Surrogate-model predictions for real and hypothetical materials

compound; functional; remark; φ_Bn [eV]
Ti5Sn3 on GaP(001); ML-r2SCAN with HSE06 band edges; this method failed a lab check; 1.12
Hf2Cu on SiGe(001); ML-r2SCAN with HSE06 band edges; this method failed a lab check; 0.48
CoGa3 on InGaAs2(110); ML-r2SCAN with HSE06 band edges; this method failed a lab check; -0.03
Nb3In/GaAs (100) interface; ML-r2SCAN with HSE06 band edges; this method failed a lab check; 0.59
PdSb2/β-Ga2O3 (001) interface; ML-r2SCAN with HSE06 band edges; this method failed a lab check; 1.08
LaPd5/InGaAs2 (001) interface; ML-r2SCAN with HSE06 band edges; this method failed a lab check; -0.10
ScPt/InGaP2 (001) interface; ML-r2SCAN with HSE06 band edges; this method failed a lab check; 0.60
TaMoN/ZnO (10-10) interface; ML-r2SCAN with HSE06 band edges; this method failed a lab check; -0.15
PdH/Ge (100) interface; ML-r2SCAN with HSE06 band edges; this method failed a lab check; 0.59
Pt3Sn on ZnSe(001); ML-r2SCAN with HSE06 band edges; this method failed a lab check; 1.16
ScNi2Ga/InGaP2 (001) interface; ML-r2SCAN with HSE06 band edges; this method failed a lab check; 0.54
ScPd2Ga/H-terminated diamond (111) interface; ML-r2SCAN with HSE06 band edges; this method failed a lab check; 4.60